Learned estimates of DFT results for real and hypothetical materials (not simulated directly).

formula & symmetry & theory & result \\
\hline
Ag$_{2}$Ru$_{2}$S$_{5}$ & P1 & ML-r²SCAN & magnetic moment 0.000 μB per atom \\
Rh$_{2}$ZnIn$_{2}$ & Immm & ML-r²SCAN & states at the Fermi level 0.334 per eV per atom \\
BaSe2 & Immm & ML-r²SCAN & zero point energy 19.6 meV/atom \\
FeSc$_{2}$SnO$_{6}$ & P1 & ML-r2SCAN+U & vibrational free energy (600 K) -41 meV/atom \\